Rough figures, taken from calculations and perturbed at random.

The entry for the (Hᵢ–P_Ge) defect complex in diamond-cubic germanium records the approximate HSE binding energy for neutral pair from neutral constituents (energy released on pairing) as 1.65 eV.
The short answer is that the approximate HSE binding energy for neutral pair from neutral constituents (energy released on pairing) for the (P_N–In_Ga) defect complex in wurtzite gallium nitride (P6₃mc) is -0.19 eV.
Approximate HSE | the (Si_C–Be_C) defect complex in cubic C (carbon) (Fd3̄m) | binding energy for neutral pair from neutral constituents (energy released on pairing) | 3.30 eV
Here the binding energy for neutral pair from neutral constituents (energy released on pairing) for the (As_Si–Al_Si) defect complex in α-quartz silica is given by approximate HSE as about 4.34 eV.
For Na on Zn's site next to interstitial Zn in wurtzite ZnO (P63mc) (remark: Na_Zn–Zn_i(+1) has rearranged away from the named sites; a level of Na_Zn may be missing), the binding energy for neutral pair from neutral constituents (energy released on pairing) at the approximate HSE level of theory is 4.50 eV.
Our approximate HSE estimate of the binding energy for neutral pair from neutral constituents (energy released on pairing) for the (v_N–Si_Ga) defect complex in alpha-gallium nitride is about -0.38 eV.
The approximate HSE value of the binding energy for neutral pair from neutral constituents (energy released on pairing) for the (Ge_Ga–C_Ga) defect complex in wurtzite gallium nitride (P6₃mc) is about 0.86 eV.
Checked the approximate HSE binding energy for neutral pair from neutral constituents (energy released on pairing) for the (v_O–Ga_Ge) defect complex in rutile germanium dioxide (P4₂/mnm) and got about 3.20 eV.
With the approximate HSE functional, the binding energy for neutral pair from neutral constituents (energy released on pairing) for As on C's site next to As on C's site in C (Fd-3m) (remark: As_C–As_C(0) has rearranged away from the named sites; the host may rearrange around As_C–As_C(0); As_C–As_C(0) may not be converged) works out to 0.65 eV.
Q: What is the approximate HSE binding energy for neutral pair from neutral constituents (energy released on pairing) for the (v_Al–Hf_Al) defect complex in wurtzite aluminum nitride (P6₃mc) (remark: v_Al can rearrange into a lower defect)? A: about 4.30 eV.
The approximate HSE functional places the binding energy for neutral pair from neutral constituents (energy released on pairing) for Al on Hf's site next to Al on Hf's site in HfO2 (Pca21) (remark: the host may rearrange around Al_Hf–Al_Hf(0)) at 1.05 eV.
The entry for the (Fᵢ–Ga_Si) defect complex in silicon-I records the approximate HSE binding energy for neutral pair from neutral constituents (energy released on pairing) as 2.4 eV.
For the binding energy for neutral pair from neutral constituents (energy released on pairing) for the (Bi_Si–B_Si) defect complex in diamond cubic silicon (Fd3̄m), the approximate HSE value is about 1.6 eV.
